- Ga₂InGe₃ (space group P3̄m1, no. 164): ML-r2SCAN plasma frequency 5.2 eV